Calculated results with some random noise added

HfO2 (Pca21), one Sr atom in place of a host Hf atom and Sc occupying one Hf site side by side | approximate HSE06 (remark: the host may rearrange around Sc_Hf–Sr_Hf(+2); the host may rearrange around Sr_Hf(+2)) | pair binding energy at total charge +2: 0.72 eV
sapphire (Al2O3), vacancy left by a missing O atom directly beside one Mg atom in place of a host Al atom | approximate HSE06 | charge-conserving binding energy for Mg_Al(-1) + v_O(+2) → Mg_Al–v_O(+1): 1.02 eV
monoclinic ZrO2, C_O-N_O pair | approximate HSE06 (remark: a level of C_O–N_O may be missing) | binding energy (attraction positive) for C_O(-2) + N_O(-1) → C_O–N_O(-3): -0.46 eV